# Surrogate-model predictions

| formula | symmetry | system | method | remark | result |
|---|---|---|---|---|---|
| indium gallium germanide InGa2Ge3 | No. 38 | (111) face | ML-DFT-r2SCAN | - | E_surf 0.72 J/m2 |
| potassium cuprate(III) | No. 59 | (010) face | ML-r2SCAN+U+rVV10 | - | valence band maximum below the vacuum level 3.62 eV |
| monolayer MoSe2 on Bi(0001) | - | - | ML-r2SCAN+rVV10 | - | ideal work of separation (unrelaxed) 0.29 J/m2 |
| palladium monotelluride | No. 63 | - | ML-DFT-r2SCAN | - | K_0 94 GPa |
| GaSiAsSe | P-3m1 | - | ML-DFT-r2SCAN | - | electron effective mass 0.37 m₀ |
| intermetallic BaSrCa(11-20) slab | No. 156 | - | ML-r2SCAN+rVV10 | - | E_surf 0.45 J/m2 |
| MgNiRhAl | F-43m | (111) surface | ML-DFT-r2SCAN | - | E_surf 1.78 J/m2 |
| non-crystalline Al2O3-SiO2 (molar ratio 65.3:34.7) | - | - | ML-DFT-r2SCAN | a learned potential made the glass | formation energy E_f -3.07 eV atom⁻¹ |
| MnTi2N3 | I4/mmm | - | ML-DFT-PBEsol | - | electron-phonon resistivity at 300 K 40.2 μΩ·cm |
| Rh6CaGeSb3 | No. 187 | - | ML-DFT-r2SCAN | - | shear modulus of elasticity 65 GPa |
| cubic LaNi2(111) on top of trigonal CaZn2P2(0001) | - | - | ML-r2SCAN+rVV10 | this method failed a lab check | ideal work of separation (W_sep) 2.06 J/m2 |
| Si3O4 | No. 55 | - | ML-DFT-r2SCAN | - | effective hole mass 1.11 m₀ |